However they are worded, all statements below give machine-learned estimates of the named method's results, not calculations or measurements. Some random noise has been added.

With exchange and correlation described by surrogate r2SCAN, the energy of segregation (dopant at the optimal interface site minus dopant in the semiconductor) for substitutional P at the buried interface of Mo3Ge (A15)-covered Ge(111) (remark: an idealized interface) is -2.0 eV.
Density functional theory with surrogate HSE06 puts the binding energy (energy released when two neutral defects form a neutral pair) for the nearest-neighbour configuration of one P atom in place of a host S atom and the Bi_W substitutional defect in WS2 (P63/mmc) at 0.3 eV.
The relaxed separation work that surrogate r2SCAN+rVV10 assigns to Cu(001) on MnP-type NiSi(011) with 2.3e14 H atoms per square centimetre where the two meet (remark: this method has passed no lab check, and failed one on pairs that react) is 2.75 J/m2.
For the Pt(001)/In2O3(0001) (corundum structure) boundary decorated with 3.8 H atoms per square nanometre (remark: not checked against measurements), surrogate r2SCAN gives the relaxed separation work (lower of the values for leaving the impurity on the film or on the substrate) as 1.08 J/m².
For the solute segregation energy (energy with the dopant at its preferred interface site less that with it in the semiconductor) of the Al_i defect at the interface that Si(001) forms with TaAl3 (relaxed from COD 4312726) (remark: an idealized interface), surrogate r2SCAN yields -1.4 eV.
Our surrogate HSE06 estimate of the neutral-pair binding energy for the F-on-As substitution adjacent to the Ru interstitial in zinc-blende BAs is 3.23 eV.
The table lists the surrogate HSE06 incremental interstitial binding energy for a single Sc interstitial trapped by the vacancy-dopant cluster AsV in silicon (remark: all defects neutral) as 3.3 eV.
The surrogate r2SCAN data give the interfacial segregation energy for B at a site normally held by Si at an interface site in the NiGe (MnP type)/Si(110) stack (remark: an idealized interface) as -0.6 eV.
For the binding energy for a complex of the B_i defect and substitutional Cd on the Si site at nearest-neighbour separation in SiGe (F-43m) (remark: all defects neutral), the surrogate HSE06 value is 1.3 eV.
For the Y2In/SiGe(001) heterointerface hosting the Na interstitial (remark: an idealized interface), the energy of segregation (dopant at the optimal interface site minus dopant in the semiconductor) at the surrogate r2SCAN level of theory is about -0.6 eV.
